Q: What does an ML model of a learned potential give for melt-quenched amorphous Ge6As19Te75 (at.%)?
A: The density is 5.52 g/cm^3.

Q: What does ML-r2SCAN meta-GGA give for InZnAg (F-43m)?
A: The plasma energy ħω_p is 8.91 eV.

Task: estimate the ML-r2SCAN meta-GGA result for an Y3Si5/GaSb(001) Schottky contact.
Answer: γ_int 0.24 J/m^2

Task: estimate the ML-r2SCAN+rVV10 result for Pt(111) on W2C(101) (ζ-Fe2N structure) (remark: this method failed a lab check).
Answer: W_sep 4.42 J/m^2